MgMn7O12 (space group #204), pair of Mg_Mn and Mn_Mg antisite defects, charge: 0 by ML-r2SCAN+U → energy to exchange two nearby atoms 0.32 eV
Cr2Lu14O3S21 (space group #7), (010) slab by ML-r2SCAN+U → surface energy 0.80 J/m2
amorphous Hf65La21Co14 oxide by ML-r2SCAN with HSE06's shift (remark: a learned potential made the glass; this method failed a lab check) → estimated Tauc gap 4.57 eV
C8H18BrNO2SCa (space group P-1) by ML-r2SCAN+rVV10 → mean electron effective mass 3.0 m_e